Neural-network predictions for real and hypothetical materials

| Crystal | Theory | Remark | Density [g/cm3] |
|---|---|---|---|
| amorphous Al₂O₃-HfO₂-Y₂O₃-TiO₂ (molar ratio 36.6:33.6:16:13.7) | ML-r2SCAN+rVV10 | a learned potential made the glass | 5.4 |
| amorphous Ge13Sb10Se77 | ML-r2SCAN+rVV10 | a learned potential made the glass | 4.5 |
| amorphous Te₅₁S₄₁Hf₈ | ML-r2SCAN+rVV10 | a learned potential made the glass | 4.8 |
| amorphous Hf₀.₅Zr₀.₃₃Al₀.₁₇O₁.₄₆N₀.₃ | ML-r2SCAN+rVV10 | a learned potential made the glass | 7.4 |
| amorphous ZnO-In₂O₃-GeO₂ (molar ratio 71.5:11.7:16.8) | ML-r2SCAN+rVV10 | a learned potential made the glass | 5.7 |
| amorphous Mo₇₄In₂₆ | ML-DFT (r2SCAN) | a learned potential made the glass | 9.4 |
| amorphous Y₀.₇₇Si₀.₁₆Sc₀.₀₇O₁.₃₃N₀.₁₆ | ML-r2SCAN+rVV10 | a learned potential made the glass | 4.7 |
| amorphous Al75Si16Zr9 oxide | ML-r2SCAN+rVV10 | a learned potential made the glass | 3.3 |
| amorphous Te₈₃B₁₇ | ML-r2SCAN+rVV10 | a learned potential made the glass | 5.3 |
| amorphous In48P33Zn19 oxide | ML-r2SCAN+rVV10 | a learned potential made the glass | 5.2 |
| amorphous Ge21Se62Te17 | ML-r2SCAN+rVV10 | a learned potential made the glass | 4.5 |
| amorphous GeO₂-Ta₂O₅-TiO₂ (molar ratio 73:12.4:14.6) | ML-r2SCAN+rVV10 | a learned potential made the glass | 4.6 |
| amorphous Te₄₃Se₃₁Ge₂₆ | ML-r2SCAN+rVV10 | a learned potential made the glass | 4.9 |
| amorphous Mg₇₇Si₂₃ | ML-DFT (r2SCAN) | a learned potential made the glass | 2.1 |
| amorphous Mg32Se40Te28 | ML-r2SCAN+rVV10 | a learned potential made the glass | 4.5 |
| amorphous SnO₂-In₂O₃-ZnO (28.2 mol% In₂O₃ and 10.3 mol% ZnO, balance SnO₂) | ML-r2SCAN+rVV10 | a learned potential made the glass | 6.7 |
| amorphous Si28S13Se59 | ML-r2SCAN+rVV10 | a learned potential made the glass | 3.1 |
| amorphous CaO-HfO₂-Lu₂O₃ (molar ratio 47.6:46.6:5.8) | ML-r2SCAN+rVV10 | a learned potential made the glass | 6.7 |
| amorphous Al₀.₈Y₀.₁₆Zn₀.₀₄O₀.₅₉N₀.₅₉ | ML-r2SCAN+rVV10 | a learned potential made the glass | 3.6 |
| amorphous Ni50Zr46Pb4 oxide | ML-r2SCAN+rVV10 | a learned potential made the glass | 5.8 |
| amorphous Sn57As27Ba16 oxide | ML-r2SCAN+rVV10 | a learned potential made the glass | 5.7 |
| amorphous Hf82Zr12La6 oxide | ML-r2SCAN+rVV10 | a learned potential made the glass | 8.8 |
| amorphous W₅₆Nb₃₁Co₁₃ | ML-DFT (r2SCAN) | a learned potential made the glass | 14.3 |
| amorphous ZrO₂-ZnO (molar ratio 58:42) | ML-r2SCAN+rVV10 | a learned potential made the glass | 5.5 |